Machine-learning estimates, not calculations

Formula, Symmetry, System, Functional, Result
monoclinic HfO2, -, substitutional Lu on the Hf site adjacent to the Hf vacancy, ML-HSE06, energy gain upon Lu_Hf(-1) + v_Hf(-2) → Lu_Hf–v_Hf(-3) -0.02 eV
diamond cubic Si, Fd-3m, 1NN complex of an extra H atom between lattice sites with a single Na interstitial, surrogate HSE06, fixed-charge binding energy (q = 0) 1 eV
4H-SiC, -, Ge_C substitutional defect adjacent to a single O atom replacing C, surrogate HSE06, reaction energy gain for Ge_C(0) + O_C(+2) → Ge_C–O_C(+2) 0.28 eV
wurtzite GaN, -, F on N's site next to Sb on Ga's site, surrogate HSE06, reaction energy gain for F_N(+2) + Sb_Ga(+2) → F_N–Sb_Ga(+4) -2.12 eV
germanium, -, La_Ge-Pt_Ge complex, estimated HSE06, "binding energy, neutral complex from neutral partners 1.1 eV"
wurtzite AlN, P63mc, one Cl atom in an interstitial position with Ag occupying one Al site as its nearest neighbour, ML-HSE06, Fermi-level-dependent binding energy at the valence band's top 0.4 eV
α-Al2O3, -, Re_Al-Si_Al pair, ML-estimated HSE06, neutral complex dissociation energy 1.88 eV
zinc-blende InP, F-43m, Ge_In-N_P pair, ML-estimated HSE06, neutral binding energy -0.09 eV
orthorhombic Si2N2O, -, nearest-neighbor pair of substitutional O on the N sublattice and La replacing a Si atom, ML-predicted HSE06, "complex binding energy, La_Si(0) + O_N(+1) → La_Si–O_N(+1) 1.56 eV"